Machine-learning estimates, not calculations

ML-estimated HSE06 run on wurtzite GaN (P63mc), C_i-N_i complex finished: energy lowering upon pairing, C_i(0) + N_i(0) → C_i–N_i(0) = 2.25 eV
ML-HSE06 run on β-Ga2O3, vacancy on the Ga sublattice in the first coordination shell of Li on the Ga sublattice finished: binding energy (positive if they attract) (Li_Ga(0) + v_Ga(+1) → Li_Ga–v_Ga(+1)) = 1.32 eV
ML-estimated HSE06 run on alpha-quartz SiO2 (P3221), substitutional S on the O site and a single Sb atom replacing Si on neighbouring sites finished: binding energy (positive if they attract) (between neutral defects) = 1.2 eV
surrogate HSE06 run on wurtzite ZnO, nearest-neighbor pair of a F_i interstitial and Al substituting for Zn finished: E_B (neutral) = 2.7 eV
ML-HSE06 run on silicon, nearest-neighbor pair of interstitial Co and a Fe atom occupying a Si site finished: fixed-charge binding energy for Fe_Si(0) + Co_i(0) → Fe_Si–Co_i(0) = 0.42 eV
estimated HSE06 run on sapphire (Al2O3), Cd_Al-N_i pair finished: complex binding energy with E_F at mid-gap = -0.2 eV
ML-HSE06 run on alpha-Ge, single As atom replacing Ge with the Cu interstitial as its nearest neighbour finished: binding energy, neutral complex from neutral partners = 0.1 eV
ML-predicted HSE06 run on rutile SnO2, Ag atom occupying a Sn site next to Sc substituting for Sn finished: association energy for Ag_Sn(0) + Sc_Sn(-1) → Ag_Sn–Sc_Sn(-1) = 0.77 eV
ML-estimated HSE06 run on zinc-blende ZnS, nearest-neighbor pair of a Cu interstitial and substitutional Fe on the Zn sublattice finished: binding energy of the complex formed via Fe_Zn(0) + Cu_i(0) → Fe_Zn–Cu_i(0) = 0.68 eV
ML-predicted HSE06 run on HfZrO4 (Pc), carbon on the oxygen site paired with an extra, interstitial lithium atom, an ordered alloy finished: binding energy with pair and constituents neutral = 2.67 eV
surrogate HSE06 run on bixbyite In2O3 (Ia-3), complex of one C atom in place of a host O atom and the S_O substitutional defect at nearest-neighbour separation finished: energy released by the reaction C_O(+2) + S_O(0) → C_O–S_O(+2) = 0.86 eV
surrogate HSE06 run on baddeleyite (ZrO2), interstitial Be next to interstitial Li finished: binding energy with pair and constituents neutral = 0.44 eV